Estimated by a model fitted to DFT

surrogate HSE06 hybrid DFT run on tetragonal SrTiO3 (space group I4/mcm), interstitial F next to interstitial Fe finished: pair binding energy (F(i) (q = -1) + Fe(i) (q = +2) -> (F(i)-Fe(i)) (q = +1), positive if bound) = 0.3 eV
estimated HSE06 hybrid DFT run on hexagonal La2O3, Ba-Ca pair (BaLa–CaLa) finished: pair binding energy (neutral defects, positive if bound) = 0.68 eV
ML-HSE06 hybrid DFT run on wurtzite AlN (space group P63mc), Mn on Al's site next to Zn on Al's site finished: pair binding energy (neutral defects, positive if bound) = 1.13 eV
ML-predicted HSE06 hybrid DFT run on 4H-SiC (space group P63mc), Al on Si's site next to interstitial Co finished: pair binding energy (Al(Si) (q = -1) + Co(i) (q = +2) -> (Al(Si)-Co(i)) (q = +1), positive if bound) = 1.36 eV
ML-estimated HSE06 hybrid DFT run on monoclinic ZrO2 (space group P21/c), As on O's site next to N on O's site finished: pair binding energy (As(O) (q = +2) + N(O) (q = -1) -> (As(O)-N(O)) (q = +1), positive if bound) = 1.84 eV
ML-estimated HSE06 hybrid DFT run on OZn, Be-Nb pair (BeZn–NbZn) finished: pair binding energy (Fermi energy at mid-gap, positive if bound) = 0.2 eV
ML-estimated HSE06 hybrid DFT run on beta-N4Si3, C-Mg pair (CN–MgSi) finished: pair binding energy (C(N) (q = -1) + Mg(Si) (q = -2) -> (C(N)-Mg(Si)) (q = -3), positive if bound) = -2.08 eV
estimated HSE06 hybrid DFT run on monoclinic HfO2, As-Nb pair (AsHf–NbHf) finished: pair binding energy (As(Hf) (q = -1) + Nb(Hf) (q = -1) -> (As(Hf)-Nb(Hf)) (q = -2), positive if bound) = 0.02 eV
ML-predicted HSE06 hybrid DFT run on α-BeO, Cd-Te pair (CdBe–TeO) finished: pair binding energy (neutral defects, positive if bound) = 0.61 eV
surrogate HSE06 hybrid DFT run on GaN, Li-Ni pair (Li(Ga)–Ni(i)) finished: pair binding energy (Li(Ga) (q = -1) + Ni(i) (q = +1) -> (Li(Ga)-Ni(i)) (q = 0), positive if bound) = 2.98 eV
estimated HSE06 hybrid DFT run on α-quartz O2Si, Se-Zr pair (SeO–ZrSi) finished: pair binding energy (Se(O) (q = +1) + Zr(Si) (q = 0) -> (Se(O)-Zr(Si)) (q = +1), positive if bound) = 0.8 eV
ML-predicted HSE06 hybrid DFT run on Si2N2O (space group Cmc21), vacancy of N next to interstitial H finished: pair binding energy (Vac(N) (q = -1) + H(i) (q = -1) -> (Vac(N)-H(i)) (q = -2), positive if bound) = 0.38 eV
ML-HSE06 hybrid DFT run on AsGa, Mg-Sr pair (MgGa–SrGa) finished: pair binding energy (Fermi energy at mid-gap, positive if bound) = -0.26 eV
estimated HSE06 hybrid DFT run on C (space group Fd-3m), Ga on C's site next to interstitial Ni finished: pair binding energy (Fermi energy at the valence band edge, positive if bound) = 1.84 eV
ML-HSE06 hybrid DFT run on 2H-MoS2 (space group P63/mmc), N on S's site next to interstitial Cu finished: pair binding energy (Fermi energy at the valence band edge, positive if bound) = 0.89 eV
estimated HSE06 hybrid DFT run on zinc-blende AlAs (space group F-43m), Be on Al's site next to interstitial Li finished: pair binding energy (neutral defects, positive if bound) = 2.62 eV